Approximate values: calculated results with some random noise added.

Entry for substitutional Ga on Si site 1 of plane 4, with 4 Si nearest neighbors, in sample 1 of an amorphous Ti$_{0.50}$Si$_{0.50}$ contact to Si: approximate r2SCAN (VASP, unrelaxed) segregation energy E$_{seg}$ from the bulk = -0.5 eV.
With approximate r2SCAN (VASP, relaxed, k points: 4), the segregation energy E$_{seg}$ from the bulk for B for Si in plane 3 (site 1, with 2 Ge and 2 Si as neighbours) at a contact of amorphous Ti0.50(Si,Ge)0.50 on Si0.5Ge0.5, sample 6 is -0.23 eV.
The approximate r2SCAN (VASP, unrelaxed, k points: 4) functional places the segregation energy E$_{seg}$ from the bulk for sample 13 of Si$_{0.5}$Ge$_{0.5}$ contacted by amorphous Ti$_{0.50}$(Si,Ge)0.50 with the Si atom at site 2 of plane 5 (adjacent to 1 Ge and 3 Si) replaced by Se at -0.71 eV.
Note on Sb for Ge in plane 3 (site 4, with 4 Si as neighbours) at a contact of amorphous Ni0.50(Si,Ge)0.50 on Si0.5Ge0.5, sample 2: segregation energy E$_{seg}$ from the bulk with approximate r2SCAN (VASP, unrelaxed, k points: 4, spin orbit: False) is about -0.67 eV.
For the segregation energy E$_{seg}$ from the bulk of Se for Si in plane 5 (site 2, with 1 Ge and 3 Si as neighbours) at a contact of amorphous Ti0.50(Si,Ge)0.50 on Si0.5Ge0.5, sample 13, approximate HSE06+SOC yields -0.71 eV.
The entry for substitutional Ga on Si site 2 of plane 3, with 4 Si nearest neighbors, in sample 22 of an amorphous Ti$_{0.50}$Si$_{0.50}$ contact to Si records the approximate HSE06+SOC segregation energy E$_{seg}$ from the bulk as about -0.6 eV.
Estimated segregation energy E$_{seg}$ from the bulk for the P-for-Si substitution at plane 3, site 1 (4-fold coordinated by Si) in wide sample 1 of the a-Ti$_{0.50}$Si$_{0.50}$-on-Si contact (approximate HSE06 (Ansatz, unrelaxed)): about -0.28 eV.
For Sn_Si in the film at the a-Ti$_{0.50}$Si$_{0.50}$/Si interface (sample 7, site 1, neighbors: 3 Ti, 2 Si), we find the approximate HSE06+SOC segregation energy E$_{seg}$ from the bulk to be -0.59 eV.
Applied to sample 3 of Si$_{0.5}$Ge$_{0.5}$ contacted by amorphous Ni$_{0.50}$(Si,Ge)0.50 with the Si atom at site 1 of plane 3 (adjacent to 1 Ge and 3 Si) replaced by In, approximate r2SCAN (VASP, relaxed, k points: 4, spin orbit: False) gives the segregation energy E$_{seg}$ from the bulk as -0.4 eV.
When Sb for Si in plane 3 (site 3, with 4 Si as neighbours) at a contact of amorphous Ni0.50Si0.50 on Si, sample 4 is treated with approximate r2SCAN (Ansatz, on VASP's structure), the segregation energy E$_{seg}$ from the bulk is -1.01 eV.
The segregation energy E$_{seg}$ from the bulk obtained with approximate r2SCAN (VASP, relaxed) for Si-site Se at the junction of amorphous Ti$_{0.50}$(Si,Ge)0.50 with Si$_{0.5}$Ge$_{0.5}$ (wide sample no. 6, plane 2, site no. 3, local environment: 2 Ge, 2 Si) is -1.12 eV.
Approximate HSE06+SOC | As for Si in the film (site 7, with 4 Ti, 2 Ge and 2 Si as neighbours) at a contact of amorphous Ti0.33(Si,Ge)0.67 on Si0.5Ge0.5, sample 4 | segregation energy E$_{seg}$ from the bulk | -1.22 eV
If you need the segregation energy E$_{seg}$ from the bulk for substitutional P on Si site 1 of plane 4, with 4 Si nearest neighbors, in sample 14 of an amorphous Ti$_{0.50}$Si$_{0.50}$ contact to Si, approximate HSE06+SOC gives about -0.53 eV.
The segregation energy E$_{seg}$ from the bulk for wide sample 9 of the contact of amorphous Ti$_{0.50}$(Si,Ge)0.50 on Si$_{0.5}$Ge$_{0.5}$ with Ge replaced by Ga at plane 2, site 5 (3 Ge and 1 Si neighbours), according to approximate r2SCAN (VASP, relaxed), is about -0.15 eV.
With approximate r2SCAN (VASP, relaxed), the segregation energy E$_{seg}$ from the bulk for substitutional Al on Si site 1 of plane 3, with 4 Si nearest neighbors, in sample 14 of an amorphous Ti$_{0.50}$Si$_{0.50}$ contact to Si is -1.31 eV.
System: Se for Si in the film (site 4, with 6 Ti and 1 Si as neighbours) at a contact of amorphous Ti0.50Si0.50 on Si, sample 6; functional: approximate r2SCAN (VASP, relaxed); segregation energy E$_{seg}$ from the bulk: about -2.7 eV.
